At the ML-DFT (r2SCAN) level, V6Co12Cu2PtRh3 (space group #25) shows an estimated Eg of 0.00 eV.
At the ML-r²SCAN+rVV10 level, monolayer PdSe2 on Cu(111) shows an unrelaxed interfacial cleavage energy of 1.87 J/m².
According to ML-DFT-PBEsol, Co7BeGa3 (space group #160) has a bulk modulus of 206 GPa.
According to ML-r²SCAN+rVV10, MgCoO(PO4) (space group #2) has a bulk modulus of 128 GPa.
According to ML-DFT (r2SCAN), the (10-10) surface of BaLa4Si3O13 (space group P63) has an E_surf of 1.13 J/m².
According to ML-r²SCAN+rVV10, the (102) surface of Os2Te3S (space group P21) has an E_surf of 1.37 J/m².
According to ML-DFT-PBEsol, V12WOs3 (space group #65) has a ΔHf of -0.29 eV per atom.
According to ML-r²SCAN+rVV10 with HSE06 band edges, orthorhombic AlInN2 (010) [wurtzite (10-10)] on top of rhombohedral Ga3PO7 (11-20) has a valence band discontinuity ΔEv (positive if higher in AlInN2) of 1.88 eV.
According to ML-hybrid DFT (HSE06), Ag2Au2SiSe4 (space group #5) has an estimated Eg of 1.58 eV.
At the ML-r²SCAN+rVV10 level, a-Ge0.39Se0.34Sb0.24Sn0.03 (remark: a learned potential made the glass) shows a Young's modulus (Y) of 35.2 GPa.
At the ML-DD-RSH-CAM level, B on Ca's site in CaB2O4 (space group Cm) (remark: further charges may be stable) shows a transition level ε(0/+) measured from the VBM of 6.20 eV.
At the ML-r²SCAN+rVV10 level, a neutral Li vacancy in K2LiInP2 (space group Ibam) (Li-rich) shows a formation energy E_f of 2.40 eV.
According to ML-DFT (r2SCAN), CuCr3O8 (space group #61) (at T = 300 K) has a lattice thermal conductivity κ_pure of isotopically pure material of 3.5 W m-1 K-1.
At the ML-r²SCAN+rVV10 level, Pb4Zr3TiO12 (space group #107) shows a hole mass of 0.72 m_0.
At the ML-r²SCAN+rVV10 level, Sr2RhBiN (space group #123) shows an estimated Eg of 0.00 eV.
According to ML-r²SCAN+rVV10, double-layer Ta2CS2 (remark: this method failed a lab check) has a work of adhesion of 0.385 J/m².
At the ML-DD-r²SCANH with spin-orbit coupling level, Y4Hf3O12 (space group #2) shows an estimated Eg of 7.23 eV.
According to ML-r²SCAN+rVV10, C11H14ClNOS (space group P21) has an estimated Eg of 3.70 eV.
At the ML-DFT (r2SCAN) level, the (103) surface of TiRu2Ga2 (space group I4/mmm) shows an E_surf of 1.87 J/m².
At the ML-DFT (r2SCAN) level, the (111) surface of La8RhPt2 (space group Fm-3m) shows an E_surf of 0.74 J/m².
According to ML-r²SCAN+rVV10, Li2HgGeTe4 (space group #82) has a hole mass of 0.62 m_0.
At the ML-r²SCAN+rVV10 with HSE06 band edges level, cubic SrO (100) on top of hexagonal AlN (10-10), coincidence cell 2 shows a valence band discontinuity ΔEv (positive if higher in SrO) of -0.90 eV.
According to ML-DFT (r2SCAN), the (10-10) surface of LiAlC (space group P63mc) has an E_vac − E_VBM of 2.70 eV.
According to ML-r²SCAN+rVV10 with HSE06 band edges, monolayer BiOI on a Pd (111) electrode (remark: this method failed a lab check) has an n-type Schottky barrier height of -0.24 eV.